Provenance: each value below was estimated by a machine-learned model emulating the named method, and none was calculated or measured. Some random noise has been added.

Here the dopant segregation energy (best interface site relative to the semiconductor interior, negative if the interface is preferred) for an interface between ScCo (relaxed from COD 1523971) and SiGe(001) containing the Te-on-Si substitution (remark: an idealized interface) is given by ML-predicted r2SCAN as about -2.9 eV.
For a system consisting of Mo at an interstitial site and the Ru interstitial in adjacent positions in the litharge-type SnO lattice (remark: all defects neutral), the ML-predicted HSE06 pair binding energy is 0.97 eV.
The dopant segregation energy (positive if the dopant prefers the semiconductor interior to every interface site) obtained with ML-predicted r2SCAN for Mn at an interstitial site in the interfacial region of amorphous La0.9Ga0.1O1.5/SiGe(001) (remark: an idealized interface; a learned potential made the glass) is -0.5 eV.
Within ML-predicted HSE06, the complex binding energy (sum of the two neutral formation energies minus that of the neutral pair) for the 1NN complex of Re substituting for Ge with Y occupying one Ge site in SiGe (F-43m) comes to 0.8 eV.
